Surrogate-model predictions

θ-aluminum oxide [No. 12], diffusion of interstitial Ru, charge state 0 by ML-estimated HSE06 hybrid DFT -> migration barrier 0.62 eV
wurtzite beryllium oxide [No. 186], Si–Fe complex (Si_Be–Fe_Be) by ML-HSE06 hybrid DFT -> binding energy for E_F at the VBM (positive = bound) -2.14 eV
hafnium silicate [No. 141], N–Ga complex (N_O–Ga_O) by ML-predicted HSE06 hybrid DFT (remark: shallow levels aren't counted) -> (2+/0) charge transition level above the VBM 3.24 eV
rutile titanium dioxide, N–Ge complex (N_O–Ge_Ti) by estimated HSE06 hybrid DFT -> binding energy for Ge_Ti× + N_O••••••• -> (Ge_Ti–N_O)••••••• (positive = bound) 0.17 eV
SnO2 [P42/mnm], vanadium migration by the interstitial mechanism, rutile, charge +1 by ML-estimated r2SCAN meta-GGA -> migration barrier 0.94 eV
zinc-blende AlAs [F-43m], Hf on Al's site next to interstitial Co by surrogate HSE06 hybrid DFT (remark: shallow levels aren't counted) -> (+/0) charge transition level below the CBM 0.35 eV
diamond-cubic Ge [Fd-3m], Ba on Ge's site next to Si on Ge's site by surrogate HSE06 hybrid DFT -> binding energy for E_F at the CBM (positive = bound) 0.09 eV
3C-gallium phosphide, N–Hf complex (N_P–Hf_Ga) by ML-HSE06 hybrid DFT (remark: shallow levels aren't counted) -> (+/0) charge transition level above the VBM 2.06 eV
cubic zinc sulphide, O–O complex (O_i–O_i) by ML-predicted HSE06 hybrid DFT -> binding energy for O_i′′ + O_i× -> (O_i–O_i)′′ (positive = bound) 0.66 eV
monoclinic zirconium dioxide [No. 14], Fe–Ca complex (Fe_Zr–Ca_Zr) by estimated HSE06 hybrid DFT (remark: shallow levels aren't counted) -> (2-/3-) charge transition level above the VBM 1.82 eV
zinc blende GeSi [No. 216], P–As complex (P_Ge–As_Ge), alloy with ordered site occupancy by surrogate HSE06 hybrid DFT (remark: shallow levels aren't counted) -> (2+/+) charge transition level above the VBM 0.86 eV
disilicon dinitride oxide [No. 36], Te–Ba complex (Te_O–Ba_Si) by ML-estimated HSE06 hybrid DFT (remark: shallow levels aren't counted) -> (2+/+) charge transition level above the VBM 0.83 eV
hexagonal La2O3 [P-3m1], Sn on La's site next to interstitial Co by ML-predicted HSE06 hybrid DFT (remark: shallow levels aren't counted) -> (3+/2+) charge transition level above the VBM 2.25 eV
cubic Sc2O3 [Ia-3], interstitial Na next to interstitial Na by surrogate HSE06 hybrid DFT (remark: shallow levels aren't counted) -> (2+/0) charge transition level above the VBM 5.1 eV
4H-silicon carbide, Zn–Pd complex (Zn_C–Pd_C) by estimated HSE06 hybrid DFT -> binding energy for Pd_C× + Zn_C′′ -> (Pd_C–Zn_C)′′ (positive = bound) 0.66 eV
cuprite (copper(I) oxide), vacancy–Zr complex (Vac_O–Zr_Cu) by ML-estimated HSE06 hybrid DFT (remark: shallow levels aren't counted) -> (+/0) charge transition level above the VBM 1.45 eV